# Predictions of a model fitted to DFT for possibly hypothetical materials (not simulated directly)

ML-DFT (r2SCAN) gives a WMo electrode on amorphous alumina (remark: a learned potential made the glass; this method failed a lab check) an effective work function of 4.00 eV.

ML-r2SCAN+rVV10 gives an In₂Y(101̄2) slab [P6₃/mmc, no. 194] a work function of 3.84 eV.

ML-hybrid DFT (HSE06) gives interstitial Zn in Sc2Zn(H2P2O7)2·2H2O [P-1] (remark: further charges may be stable) a transition level above valence band (+1/0) of 4.18 eV.

ML-r2SCAN+rVV10 gives AgBr₆Hg₂Na [R3̄, no. 148] a hole mass of 2.20 m_e.

ML-DFT (r2SCAN) gives Ca₁₆Ge₇O₃₂Ti [P1, no. 1] a bulk modulus of 103 GPa.

ML-r2SCAN+rVV10 with HSE06 band edges gives the chromium monoboride (010)/zinc oxide (112̄0) contact (remark: this method failed a lab check) an electron barrier of 0.01 eV.

ML-r2SCAN+rVV10 predicts that ML tin selenide contacted by lead(111) has a unrelaxed work of separation of 0.51 J/m².

ML-r2SCAN+rVV10 predicts that bilayer ScCl(OH)₂ (remark: this method failed a lab check) has a work of separation of 0.633 J/m².